Approximate values from a learned model for materials that may not exist

ML-r²SCAN gives Rh/Si site exchange in orthorhombic Zr₃RhSi₃ [Pnma] (charge: 0) an energy to exchange two nearby atoms of 1.74 eV.
ML-r²SCAN predicts that TaBeB [I-4m2] has a shear modulus of 245 GPa.
ML-r2SCAN+rVV10 with HSE06 band edges predicts that Zr (0001) [P6₃/mmc] deposited on AlInN₂ (010) [Pmc2₁] [wurtzite (10-10)] (remark: this method failed a lab check) has an electron barrier of 0.48 eV.
ML-r²SCAN predicts that amorphous Pt-Te-B-W (23 at.% Te, 9 at.% B and 7 at.% W, balance Pt) (remark: a learned potential made the glass; the modulus is about 15% above a fully relaxed glass's) has a Young's modulus of 71 GPa.
ML-r2SCAN+D3 predicts that amorphous Ga-Si-Te-Ge (33 at.% Si, 16 at.% Te and 14 at.% Ge, balance Ga) (remark: a learned potential made the glass) has a formation energy of -0.20 eV/atom.
ML-r2SCAN+rVV10 with HSE06 band edges gives Ti₂AlN (0001) [P6₃/mmc] deposited on Li₂Se (111) [Fm3̄m] (remark: this method failed a lab check) an electron barrier of 0.41 eV.
ML-r²SCAN predicts that orthorhombic Cu₂AgBi₂S₇N₃ [Pmm2] (300 K) has an isotopically pure lattice thermal conductivity of 0.74 W/(m K).
ML-r2SCAN+rVV10 gives CsAgZnS2 [Cmme] a bulk modulus of 28.6 GPa.
ML-HSE predicts that orthorhombic Rb₂CrBr₃F [Immm] has an estimated band gap of 2.30 eV.
ML-r2SCAN+rVV10 gives tetragonal Y₅Al₂Bi [I4/mcm] a formation energy of -0.55 eV per atom.
ML-r2SCAN+rVV10 gives tetragonal In₂MgSe₄ [P4̄2m] a hole mass of 1.00 m_e.
ML-r²SCAN gives monoclinic Cs₄Pa₃Si₄O₁₇ [C2/m] a plasma frequency of 0.27 eV.
ML-r²SCAN gives Y2WO6 [I41/acd] a static dielectric constant of 16.4.
ML-HSE gives the point defect In_Te in chalcopyrite silver indium telluride (remark: further charges may be stable) a transition level above valence band (+1/0) of 0.56 eV.
ML-r²SCAN gives the AlGaSb₂ (001)/YGe interface an interface energy of 0.08 J/m².
ML-r²SCAN gives hexagonal Hf₃Sc₇Zn₇CoIr₁₄ [P6₃mc] a shear modulus of 79 GPa.